# ML estimates for real and hypothetical materials (not calculations)

* Ag2 Cd1 O4 Si1(010) surface (Pc): ML-r2SCAN+rVV10 E_vac − E_VBM 5.73 eV
* S4 Si1 Sr1 Zn1 (P31), neutral S vacancy (V_S), sulfur chemical potential at its upper limit: ML-DFT (r2SCAN) energy of formation 2.77 eV
* Bi(0001)/ZrO2-terminated cubic perovskite-structured BaZrO3(001): ML-r2SCAN+rVV10 with HSE06 band edges n-type barrier height 2.42 eV
* Cu2 In1 Pd3(201) surface (Cmmm): ML-DFT (r2SCAN) electron work function 4.65 eV